Estimated by a model fitted to DFT

At the surrogate r2SCAN+rVV10 level, P63/mmc Cd(10-10) on C2/c V2Se9(110) (remark: this method failed a lab check: work of separation) shows an ideal work of separation (W_sep) of 0.86 J/m^2.

According to surrogate r2SCAN+rVV10, orthorhombic BaGeO3 (001) grown on orthorhombic PtF4 (010) has an ideal work of separation (W_sep) of 1.26 J/m^2.

According to surrogate r2SCAN+rVV10, P63/mmc La(0001) on P-6m2 MoP(10-11) has an ideal work of separation (W_sep) of 3.12 J/m^2.

According to surrogate r2SCAN+rVV10, B2 YAg (110) grown on rhombohedral B (11-20) (remark: this method failed a lab check: work of separation) has an ideal work of separation (W_sep) of 3.41 J/m^2.

According to surrogate r2SCAN+rVV10, Fm-3m YSb(100) on I4/mmm BaO2(001) (remark: this method failed a lab check: work of separation) has an ideal work of separation (W_sep) of 0.73 J/m^2.

At the surrogate r2SCAN+rVV10 level, orthorhombic Sb2S3 (101) grown on NaCl-type LiH (100) shows an ideal work of separation (W_sep) of 0.38 J/m^2.

At the surrogate r2SCAN+rVV10 level, L12 Ni3Si (111) grown on hexagonal AlN (11-20) (remark: this method failed a lab check: work of separation) shows an ideal work of separation (W_sep) of 2.11 J/m^2.

At the surrogate r2SCAN+rVV10 level, cubic NbO (100) grown on cubic BaZrO3 (100) (remark: this method failed a lab check: work of separation) shows an ideal work of separation (W_sep) of 3.46 J/m^2.